Tb2Au5Cl21 | ML-estimated elastic constant C13 | 9.7 GPa